Machine-learning estimates, not calculations

According to ML-predicted r2SCAN+rVV10, Sm (0001) [P6_3/mmc] on top of Ho2O2Se (0001) [P-3m1] (remark: this method failed a lab check: work of separation) has a work of separation W_sep of 2.24 J/m².

According to ML-predicted r2SCAN+rVV10, TiIr3 (110) [Pm-3m] on top of ZnSnF6 (01-12) [R-3] (remark: this method failed a lab check: work of separation) has a work of separation W_sep of 1.14 J/m².

According to ML-predicted r2SCAN+rVV10, P41212 SiO2(101) on I4/mmm Ba2ZrO4(001) has a work of separation W_sep of 2.51 J/m².

At the ML-predicted r2SCAN+rVV10 level, a film of Rh (111) on Ti-terminated 211 MAX-type Ti2SnC (0001) (remark: this method has passed no lab check, and failed one on pairs that react) shows a work of separation W_sep of 5.86 J/m².

At the ML-predicted r2SCAN+rVV10 level, IrO2 (101) [P4_2/mnm] on top of InGaN2 (100) [Pmc2_1] [wurtzite (11-20)] (remark: this method failed a lab check: work of separation) shows a work of separation W_sep of 2.31 J/m².

According to ML-predicted r2SCAN+rVV10, Ta3Al2C (110) [P4_132] on top of SrHg (110) [Pm-3m] has a work of separation W_sep of 2.12 J/m².

At the ML-predicted r2SCAN+rVV10 level, Bi4Se3 (0001) [R-3m] on top of Sr2GeSe4 (100) [Ama2] (remark: this method failed a lab check: work of separation) shows a work of separation W_sep of 0.33 J/m².

According to ML-predicted r2SCAN+rVV10, Pr (0001) [P6_3/mmc] on top of SrZn2As2 (0001) [P-3m1] (remark: this method failed a lab check: work of separation) has a work of separation W_sep of 2 J/m².

At the ML-predicted r2SCAN+rVV10 level, CuAlTe2 (001) [I-42d] on top of ZnGa2O4 (100) [Fd-3m] shows a work of separation W_sep of 2.36 J/m².

At the ML-predicted r2SCAN+rVV10 level, a film of NiAl (110) on trigonal boria-type B2O3 (01−11) (remark: this method failed a lab check: a work of adhesion's change between two substrates) shows a work of separation W_sep of 0.54 J/m².

According to ML-predicted r2SCAN+rVV10, Pbam Y4C5(010) on Fm-3m BaTe(100) (remark: this method failed a lab check: work of separation) has a work of separation W_sep of 0.89 J/m².

According to ML-predicted r2SCAN+rVV10, a film of Rh (001) on scheelite-type LiYF4 (101) (remark: this method failed a lab check: a work of adhesion's change between two substrates) has a work of separation W_sep of 0.63 J/m².